Machine-learning estimates, not calculations

crystal  space group  system  theory  migration barrier [eV]
4H-silicon carbide  -  diffusion of carbon-site cobalt via carbon vacancies, net charge 0  ML-predicted r2SCAN  4.14
monoclinic zirconia  -  palladium hopping between interstitial positions, triply positive  ML-predicted r2SCAN  3.3
zinc selenide (ZnSe)  -  aluminum hopping between interstitial positions, net charge 0  ML-estimated r2SCAN  1.03
garnet YAG  -  tin hopping between interstitial positions, net charge 0  ML-r2SCAN  0.66
diamond-cubic carbon  -  platinum hopping between interstitial positions, singly positive  surrogate HSE06  3.69
bixbyite scandium oxide  -  cobalt hopping between interstitial positions, net charge 0  ML-r2SCAN  0.86
magnesium oxide (MgO)  -  boron hopping between interstitial positions, singly positive  estimated r2SCAN  2.11
zircon-type hafnium silicate  -  argon hopping between interstitial positions, net charge 0  surrogate r2SCAN  0.18
zinc oxide (ZnO)  -  diffusion of zinc-site lutetium via zinc vacancies, singly negative  ML-estimated r2SCAN  1.35
bixbyite yttrium oxide  -  cobalt hopping between interstitial positions, singly negative  ML-predicted HSE06  1.26
C54 titanium disilicide  -  diffusion of silicon-site silver via silicon vacancies  ML-r2SCAN  1.32
gallium phosphide (GaP)  -  cobalt hopping between interstitial positions, net charge 0  estimated r2SCAN  0.43
hexagonal boron nitride  -  cadmium hopping between interstitial positions, doubly positive  estimated r2SCAN  0.31
aluminum arsenide (AlAs)  -  diffusion of arsenic-site selenium via arsenic vacancies, doubly positive  ML-predicted HSE06  2.59
Ta  Im-3m  P migration by the vacancy mechanism, bcc, on Ta's site, paired with a vacancy of Ta  surrogate r2SCAN  1.07
bixbyite indium oxide  -  carbon hopping between interstitial positions, doubly positive  estimated r2SCAN  1.58
SnO2  P42/mnm  Fe migration by the interstitial mechanism, rutile, charge +2  surrogate r2SCAN  0.76
rock-salt tantalum carbide  -  diffusion of tantalum-site indium via tantalum vacancies  ML-r2SCAN  5.28
HfO2  Pca21  Mn migration by the interstitial mechanism, polar orthorhombic, charge +1  surrogate HSE06  2.45
hexagonal lanthanum oxide  -  zirconium hopping between interstitial positions, net charge +4  ML-predicted r2SCAN  1.93
α-quartz silica  -  chromium hopping between interstitial positions, triply positive  surrogate HSE06  0.46
Si2N2O  Cmc21  Al migration by the interstitial mechanism, orthorhombic, charge -1  ML-estimated r2SCAN  1.31
gallium antimonide (GaSb)  -  molybdenum hopping between interstitial positions, singly positive  ML-estimated HSE06  1.04
orthorhombic nickel monosilicide  -  diffusion of silicon-site iron via silicon vacancies  ML-predicted r2SCAN  1.75
ZrN  Fm-3m  Sn migration by the vacancy mechanism, rock-salt, on Zr's site, paired with a vacancy of Zr  ML-estimated r2SCAN  3.53
rhombohedral lanthanum aluminate  -  hydrogen hopping between interstitial positions, singly positive  surrogate r2SCAN  0.5
bulk 2H-molybdenum disulfide  -  phosphorus hopping between interstitial positions, singly negative  ML-predicted r2SCAN  0.99
fluorite-type calcium fluoride  -  gold hopping between interstitial positions, singly positive  surrogate r2SCAN  1.29
bulk 2H-tungsten diselenide  -  molybdenum hopping between interstitial positions, singly positive  ML-estimated r2SCAN  1.48
silicon (Si)  -  niobium hopping between interstitial positions, triply positive  estimated r2SCAN  1.58
CdTe  F-43m  Zr migration by the vacancy mechanism, zinc-blende, on Cd's site, paired with a vacancy of Cd, charge 0  ML-r2SCAN  1.34
indium phosphide (InP)  -  molybdenum hopping between interstitial positions, doubly positive  ML-predicted r2SCAN  1.27